Task: estimate the ML-r2SCAN meta-GGA result for ScB5Ga8 (I-4).
Answer: plasma frequency along the direction where it is lowest 2.46 eV

Q: What does ML-r2SCAN with HSE06's shift give for amorphous (ZnO)0.562(In2O3)0.187(SiO2)0.187(Ga2O3)0.062 (remark: a learned potential made the glass; this method failed a lab check)?
A: The refractive index at 633 nm is 1.942.

Task: estimate the ML-r2SCAN+U result for VSrBaF6 (P-31c, No. 163).
Answer: estimated change in band gap per unit volumetric strain -0.73 eV

Task: estimate the ML-r2SCAN+U result for Fe3GdGe2O8 (R-3m, No. 166).
Answer: energy of the lowest non-ferromagnetic order relative to the ferromagnetic state -12 meV per magnetic atom

Task: estimate the ML-r2SCAN+rVV10 result for V15SrTe24 (P1).
Answer: cohesive energy of the solid 3.98 eV/atom

Task: estimate the ML-HSE06 hybrid DFT result for Sr4Zr4HgO13 (I4mm).
Answer: estimated direct gap Eg^dir 3.90 eV

Q: What does ML-r2SCAN+rVV10, against HSE06's band edges give for a silicon dopant on a vanadium site (Si_V) in VCuPoSe (I212121, No. 24)?
A: The deepest defect transition level, from the nearer of the VBM and CBM is 0.294 eV.

Task: estimate the ML-r2SCAN+rVV10 result for NaKCsSb (P-3m1, No. 164).
Answer: maximum ωLO(Γ) 163 1/cm